# ML estimates

Calculations on K₃PoF (#174) with ML-HSE06 hybrid DFT yield an estimated E_gap of 2.40 eV.
Calculations on Co₅Si₃O (#193) with ML-r2SCAN meta-GGA yield a G-modulus of 96 GPa.
With ML-r2SCAN+U, we obtain for a (21̄1̄12) slab of CaMn(SeO₄)₂ (#148) (from the bulk band edges) an ionization energy of 7.34 eV.
Calculations on MgCd₂ZnSe₄ (magnesium cadmium zinc selenide) (#82) with ML-r2SCAN+rVV10 yield a CBM effective mass of 0.150 m₀.